Estimated by a model fitted to DFT

1. P42/mnm Ti2N(110) on Pm-3m MgAu(111): estimated r2SCAN+rVV10 work of separation (WoS) 3.18 J m-2